All values below are estimates from a machine-learned model of what the named method would give, not calculations or measurements. Some random noise has been added.

Property: work of separation after relaxation; system: the In(101)/C-terminated W2C(110) (ζ-Fe2N type) boundary decorated with 6.3 atoms/nm² of Cl (remark: not checked against measurements); ML-r2SCAN value: 0.7 J m-2.
The table lists the ML-r2SCAN separation energy per unit area (after relaxation, impurity kept on the side that minimizes the energy) for TaN-terminated Ta2N(-12-11) (ε-Fe2N type) coated with TiN(001), with 4.9 atoms/nm² of F at the boundary (remark: not checked against measurements) as about 0.57 J m-2.
Property: relaxed separation work; system: the Ta(110)/Ti-terminated Ti2AlN(0001) (211 MAX type) stack with S impurities at 6.5e14 cm⁻² between the layers (remark: not checked against measurements); ML-r2SCAN value: 2.23 J m-2.
The ML-r2SCAN functional places the impurity-modified work of separation for the Sb(0001)-on-NiSi(111) (MnP type) interface carrying Cr at an areal density of 13.2 nm^-2 (remark: not checked against measurements) at 2.02 J m-2.
Note on an overlayer of Au(111) on RhSi(001) (FeSi type) with O at a coverage of 0.87 ML at the buried interface (remark: not checked against measurements): work of separation (relaxed separated slabs minus the joined interface, per unit area, with the impurity on its preferred side) with ML-r2SCAN is 0.33 J m-2.
Result for Mo(110) on Na2O(111) (antifluorite type) with 1/4 ML of Mg where the two meet (remark: this method failed a lab check: a work of adhesion's change between two substrates), ML-r2SCAN+rVV10 level, relaxed film-substrate work of separation: about 1.8 J m-2.
Result for W(110) on Ni2Si(210) (Co2Si type) with Cl at a dose of 5.6e14 cm^-2 between them (remark: this method has passed no lab check, and failed one on pairs that react), ML-r2SCAN+rVV10 level, film-substrate work of separation (including relaxation, with the impurity remaining on the surface where it is more stable): 0.3 J m-2.
